These calculated values have been blurred a little, so none is exact

When tantalum at the hafnium position next to nitrogen at the oxygen position in monoclinic ordered Hf0.5Zr0.5O2 (space group Pc) (atomically ordered alloy) is calculated with approximate HSE06 hybrid DFT, the binding energy Eb (positive means attraction) for N_O²⁺ + Ta_Hf⁺ → (N_O–Ta_Hf)³⁺ is 0.17 eV.
We ran approximate HSE06 hybrid DFT on carbon at the oxygen position next to barium at the hafnium position in monoclinic hafnium dioxide (space group P21/c) (remark: the host may rearrange around Ba_Hf–C_O(+4); Ba_Hf–C_O(+4) may not be converged; the host may rearrange around C_O(+6); C_O(+6) may not be converged) and found that its binding energy Eb (positive means attraction) for Ba_Hf²⁻ + C_O⁶⁺ → (Ba_Hf–C_O)⁴⁺ is 3.81 eV.
We ran approximate HSE06 hybrid DFT on a substitutional phosphorus impurity next to a substitutional carbon impurity in germanium and found that its binding energy Eb (positive means attraction) for C_Ge⁰ + P_Ge⁺ → (C_Ge–P_Ge)⁺ is -0.5 eV.
We ran approximate HSE06 hybrid DFT on Al on Zn's site next to interstitial O in InGaZnO4 (space group P2/m) (an ordered alloy) and found that its binding energy Eb (positive means attraction) for Al_Zn⁺ + O_i⁰ → (Al_Zn–O_i)⁺ is 0.34 eV.
When C on Ga's site next to interstitial N in wurtzite GaN (space group P63mc) is calculated with approximate HSE06 hybrid DFT, the (+/0) level relative to the valence band maximum is 1.51 eV.
We ran approximate r2SCAN meta-GGA on Cl_i diffusion in monoclinic zirconium oxide (q=-1) (remark: The r2SCAN search in 240 sites also met a path whose top is at only about 1.1 eV) and found that its (1 0 0) in-plane migration barrier is 1.83 eV.
We ran approximate HSE06 hybrid DFT on Zr_i diffusion in corundum aluminium oxide (q=+4) (remark: 2 of the search's elastic bands or relaxations gave no result, which could hide a lower path) and found that its Em (3D) is 3.64 eV.
When Al on La's site next to Sr on La's site in hexagonal La2O3 (space group P-3m1) is calculated with approximate HSE06 hybrid DFT, the binding energy Eb (positive means attraction) for neutral defects is 1.11 eV.